## Sr5W2Ga5 (C2/m, no. 12)
ML-r2SCAN meta-GGA results
ħω_p: 2.3 eV

## Ti2FeNi (Fm-3m, no. 225)
ML-r2SCAN meta-GGA results
ħω_p: 4.6 eV

## Y3HoSc4Mn4 (Imma, no. 74)
ML-r2SCAN meta-GGA results
ħω_p: 1.6 eV

## ZrNiPdZn (F-43m, no. 216)
ML-r2SCAN meta-GGA results
ħω_p: 4.8 eV

## PdAuPt4 (C2/m, no. 12)
ML-r2SCAN meta-GGA results
ħω_p: 5.6 eV

## CaFe2Cu (Pmma, no. 51)
ML-r2SCAN meta-GGA results
ħω_p: 3.9 eV

## CsPd2As2 (I4/mmm, no. 139)
ML-r²SCAN+rVV10 results
ħω_p: 4.5 eV

## MgMn5Ga2 (P4/mmm, no. 123)
ML-r2SCAN meta-GGA results
ħω_p: 3.2 eV